Surrogate-model predictions

formula, functional, remark, work of separation [J/m²]
P63/mmc Nb2AlC(0001) on Cmc21 Si2N2O(110), surrogate r2SCAN+rVV10, this method failed a lab check: work of separation, 2.83
tetragonal TiAl(001)/cubic TaIr3(111) junction, surrogate r2SCAN+rVV10, -, 5.57
cubic ScPd3(111)/rhombohedral Ba2PCl(0001) junction, surrogate r2SCAN+rVV10, this method failed a lab check: work of separation, 0.83
P41212 TeO2(101) on P42/mnm ZnSb2O6(100), surrogate r2SCAN+rVV10, -, 0.93
C2/m Nb2Se(100) on Fm-3m Yb(111), surrogate r2SCAN+rVV10, -, 1.76
cubic TaRuSb(100)/tetragonal AgAlSe2(101) junction, surrogate r2SCAN+rVV10, -, 1.56
Pmn21 Cu2MgSiSe4(010) on Fm-3m LiCl(100), surrogate r2SCAN+rVV10, -, 0.21
cubic Cr(110)/orthorhombic Sr2In2O5(100) junction, surrogate r2SCAN+rVV10, this method failed a lab check: work of separation, 3.42
orthorhombic BiTi8O7(010)/orthorhombic MoP2(010) junction, surrogate r2SCAN+rVV10, -, 1.66
tetragonal ZrAl3(001)/orthorhombic LaRh(111) junction, surrogate r2SCAN+rVV10, -, 3.05
cubic KBr(110)/cubic AlP(110) junction, surrogate r2SCAN+rVV10, -, 0.4
rhombohedral AlF3(10-14)/cubic PbTe(100) junction, surrogate r2SCAN+rVV10, -, 0.34
monoclinic Nb6C5(110)/cubic NiSi2(110) junction, surrogate r2SCAN+rVV10, -, 2.76
orthorhombic YGe(001)/tetragonal Pt3Ge(112) junction, surrogate r2SCAN+rVV10, -, 3.42
Ba(110) on LaGaO3(120) (orthorhombic perovskite structure), surrogate r2SCAN+rVV10, this method failed a lab check: a work of adhesion's change between two substrates, 1.59
cubic CaF2(110)/cubic PbSe(110) junction, surrogate r2SCAN+rVV10, -, 0.4